- Mo(110)/Sr-terminated SrHfO3(101): ML-r²SCAN+rVV10 with HSE06 band edges n-type barrier height 1.79 eV